Approximate values from a learned model for known or invented materials (not simulated directly).

(102) AgVMoS4 surface in Pmma, #51 | ML-r2SCAN+rVV10 | estimated surface band gap 0.2 eV
Zr2FePdAs2 in R3m, #160 | ML-DFT (r2SCAN) | electron polaron binding energy E_p 18 meV
Sc18ZnAs15Rh8 in P2/m, #10 | ML-DFT (r2SCAN) | wavelength of the dip in reflectivity 605 nm
Mg5ZrPd6 in Immm | ML-DFT (r2SCAN) | elastic constant C12 88 GPa
K(100) [Im-3m] with an Ag2F(01-11) [P-3m1] overlayer | ML-r2SCAN+rVV10 | contact potential V_c 2.5 eV
Al14InSn in P4/mmm, #123 | ML-DFT (r2SCAN) | optical reflectivity R at 450 nm 91 %
Fe6Co3SbAsIr3 in P31m | ML-DFT (r2SCAN) | ε_2 at 1 eV excluding the intraband (Drude) term 28
La4FeSeS6 in Cm, #8 | ML-DFT (r2SCAN) | largest sphere-integrated spin magnetisation 3.2 μ_B
Cu7Ni7Pt2 in Cmm2, #35 | ML-DFT (r2SCAN) | A_U 0.8
HgAl4P4S in R3m | ML-r2SCAN+rVV10 and r2SCAN | elastic constant C44 33 GPa
RbBaPuO4 in I4mm, #107 | ML-DFT (r2SCAN) | m_e* in the ab plane 6 m_e
amorphous Ni45B55 | ML-DFT (r2SCAN) (remark: a learned potential made the glass) | mean nearest-neighbour bond distance 2.20 Å